The following values are all machine-learning estimates of the named functional's results, rather than calculations or measurements. Some random noise has been added.

Note that the ML-DFT (r2SCAN) segregation energy (negative when the best interface site is more stable than a site inside the semiconductor) for the Li_i defect at the interface between Mo$_3$Si and Ge(001) (remark: an idealized interface) is about -0.6 eV.
Property: separation energy per unit area (after relaxation, impurity kept on the side that minimizes the energy); system: the In(101)-on-B-terminated TaB$_2$(0001) (aluminium diboride type) interface carrying 10.8 H atoms per square nanometre (remark: not checked against measurements); ML-DFT (r2SCAN) value: about 0.2 J/m².
The ML-hybrid DFT (HSE06) prediction for the E_bind (energy released on pairing) for neutral defects of F on O's site next to H on O's site in wurtzite ZnO (P63mc) is about 0.91 eV.
In the case of the N_Sb–C_Sb pair in zincblende gallium antimonide, the complex binding energy (positive if bound) for neutral defects from ML-hybrid DFT (HSE06) is about 0.0 eV.
Next is Ga_{Ge}-Al_{i} in diamond-cubic germanium, where ML-hybrid DFT (HSE06) puts the binding energy E_b (positive = bound) for neutral defects at 1.34 eV.
Evaluating the relaxed work of separation (impurity left on the energetically preferred surface) for an overlayer of Zn(0001) on MoSi$_2$(110) (molybdenum disilicide type) with F at an areal density of 12.7 nm^-2 at the buried interface (remark: not checked against measurements) with ML-DFT (r2SCAN) gives 0.6 J/m².
We report the ML-DFT (r2SCAN) interfacial segregation energy (energy at the preferred interface site, taking the semiconductor interior as zero) for the Bi_Si substitutional defect at an interface site in the Lu$_3$Si$_5$ (AlB2 type with ordered vacancies)/Si(111) stack (remark: an idealized interface) as -0.9 eV.
According to ML-DFT (r2SCAN), the interface segregation energy for Pd$_2$Ge on Si(111) with a substitutional Sb atom at the interface (remark: an idealized interface) equals -0.8 eV.
The ML-hybrid DFT (HSE06) prediction for the stepwise interstitial binding energy of an interstitial Au atom bound to the P2V complex in diamond cubic elemental silicon (Fd-3m) (remark: all defects neutral) is 4.7 eV.
In ML-hybrid DFT (HSE06), the total association energy (energy released when the vacancy and all dopants come together, all species neutral) associated with the Se2PV complex in diamond-cubic Ge (Fd-3m) is 5.7 eV.
[ML-hybrid DFT (HSE06)] The binding energy of the complex (neutral pair from neutral constituents, > 0 is attractive) for lanthanum at the boron position paired with the iron interstitial in hexagonal boron nitride is about 2.45 eV.
Result for a nearest-neighbor Sc_Si–Sc_Si pair in diamond cubic Si (Fd-3m, #227), ML-hybrid DFT (HSE06) level, pair binding energy (neutral pair from neutral constituents, isolated defects minus complex): about 2.2 eV.
ML-hybrid DFT (HSE06) | a pair made of the W interstitial and the W interstitial in wurtzite BeO (P6₃mc) | binding energy (positive if they attract) (between neutral defects) | 1.39 eV
